# Surrogate-model predictions (not simulated directly)

compound, functional, remark, work of separation [J/m²]
InP (110) with an IrF3 (10-14) overlayer, ML-r2SCAN+rVV10, this method failed a lab check, 2.50
"R-3m RbLuO2(0001) on P-3m1 BaMg2P2(0001), fit 2", ML-r2SCAN+rVV10, this method failed a lab check, 0.21
I4/mmm Ca4Bi2O(001) on Fm-3m VN(100), ML-r2SCAN+rVV10, this method failed a lab check, 0.84
AlInAs2 (100) [zincblende (110)] with a LiZn (110) overlayer, ML-r2SCAN+rVV10, this method failed a lab check, 1.73
BaZrO3 (110) with an Y3Al5O12 (110) overlayer, ML-r2SCAN+rVV10, this method failed a lab check, 2.33
PtAl (100) with a Pd (111) overlayer, ML-r2SCAN+rVV10, this method failed a lab check, 3.54
IrAs3 (110) with an AgBr (110) overlayer, ML-r2SCAN+rVV10, this method failed a lab check, 1.17
PbS (100) with a HoHg (110) overlayer, ML-r2SCAN+rVV10, this method failed a lab check, 1.58
rhombohedral MoS2 (0001) with a MgSc2S4 (110) overlayer, ML-r2SCAN+rVV10, this method failed a lab check, 0.23
SrZnF4 (101) with a hexagonal CdSe (11-20) overlayer, ML-r2SCAN+rVV10, this method failed a lab check, 0.65
Ti9Se2 (010) with a Ni3P (110) overlayer, ML-r2SCAN+rVV10, this method failed a lab check, 2.67
"Cmcm HfSi2(010) on I-43m Ca4Al6O13(100), fit 2", ML-r2SCAN+rVV10, this method failed a lab check, 1.19
Nb2O5 (100) with a Na (111) overlayer, ML-r2SCAN+rVV10, this method failed a lab check, 1.19
"CrB (010) with a Mg (0001) overlayer, lattice match 2", ML-r2SCAN+rVV10, this method failed a lab check, 2.92
"NaCl (100) with an AgCuS (010) overlayer, lattice match 2", ML-r2SCAN+rVV10, this method failed a lab check, 0.20
ZnSnSb2 (110) with a ThOS (001) overlayer, ML-r2SCAN+rVV10, this method failed a lab check, 0.42